{"compound": "CaAuScTe3", "space_group": "R-3", "system": "temperature: 300", "method": "ML-r2SCAN+rVV10", "mean lattice thermal conductivity with one isotope of each element at 300 K by the Boltzmann equation in r2SCAN [W/(m K)]": 0.8}
{"compound": "Sr2Pd3CuSn4", "space_group": "P-4m2", "method": "ML-DFT (r2SCAN)", "estimated band gap [eV]": 0.0}
{"compound": "In0.1875Al0.5625Ga0.25Sb/GaAs1−xSbx (x = 0.9375) interface on GaSb(001)", "method": "ML-HSE06+SOC", "remark": "this method failed a lab check", "electron barrier from the first layer into the second [eV]": -0.5}
{"compound": "RbCsCa2As2", "space_group": "P4mm", "method": "ML-r2SCAN+rVV10", "mean electron mass [electron masses]": 0.3}
{"compound": "SrCaGaSn", "space_group": "Amm2", "method": "ML-DFT (r2SCAN)", "plasma frequency [eV]": 2.4}
{"compound": "MgFe2PtO6", "space_group": "R3", "system": "(10-14) surface", "method": "ML-r2SCAN+U", "surface energy [J/m²]": 1.6}
{"compound": "NaNbO2", "space_group": "P63/mmc", "method": "ML-hybrid DFT (HSE06)", "electronic permittivity": 7.3}
{"compound": "Si(001) with a Re overlayer", "method": "ML-DFT (r2SCAN)", "interface energy [J/m²]": 1.1}
{"compound": "Ag2CdTiO4", "space_group": "I-42m", "method": "ML-DFT (r2SCAN)", "shear modulus [GPa]": 12}
{"compound": "(001) CsK2(OH)3 surface", "space_group": "P21/m", "method": "ML-DFT (r2SCAN)", "ionization potential [eV]": 3.9}
{"compound": "Hf2Ni9Ge2TeS", "space_group": "Imma", "method": "ML-DFT (r2SCAN)", "energy of formation [eV per atom]": -0.5}
{"compound": "Y2IrIn8", "space_group": "P4/mmm", "method": "ML-DFT (r2SCAN)", "energy of formation [eV per atom]": -0.5}
{"compound": "Al0.3125Ga0.6875As0.125Sb0.875/In0.125Al0.875As0.3125Sb0.6875 interface on InAs(001)", "method": "ML-HSE06+SOC", "remark": "this method failed a lab check", "electron barrier from the first layer into the second [eV]": 0.2}
{"compound": "amorphous Sb55Te30Ge15 oxide", "method": "ML-r2SCAN+rVV10", "remark": "a learned potential made the glass", "formation energy [eV/atom]": -1.4}
{"compound": "4H-SiC(0001) with a Ru2B3 overlayer", "method": "ML-DFT (r2SCAN)", "interface energy [J/m²]": 1.2}
{"compound": "BaTe(100) on Ge(111)", "method": "ML-r2SCAN+rVV10", "remark": "this method failed a lab check", "work of separation [J/m²]": 0.8}
{"compound": "Mg2InNbO6", "space_group": "P21/c", "method": "ML-DFT (r2SCAN)", "hole mass [m_e]": 4}
{"compound": "glassy Si0.81Ta0.19O1.447N0.432", "method": "an ML model of a learned potential", "density [g/cm³]": 3.5}
{"compound": "ScC6Se", "space_group": "P63mc", "method": "ML-DFT (r2SCAN)", "electronic permittivity": 4.2}
{"compound": "Cs4Bi3ScO8", "space_group": "P321", "method": "ML-hybrid DFT (HSE06)", "estimated band gap [eV]": 3.7}
{"compound": "glassy 71.8SiO2-20.5Al2O3-7.7B2O3 (mol%)", "method": "ML-r2SCAN with HSE06's shift", "remark": "a learned potential made the glass; this method failed a lab check", "estimated Tauc gap [eV]": 6.8}
{"compound": "glassy Si13Sb4Se83", "method": "ML-hybrid DFT (HSE06)", "remark": "a learned potential made the glass", "estimated gap without tail states [eV]": 2.3}
{"compound": "Li2SrZrF8", "space_group": "I-4", "method": "ML-DFT (r2SCAN)", "hole mass [m_e]": 18}
{"compound": "Cu6Zn3As4S12", "space_group": "R3", "system": "germanium substituting for arsenic", "method": "ML-r2SCAN with HSE06 band edges", "remark": "further charges may be stable", "transition level above valence band (0/-1) [eV]": 0.1}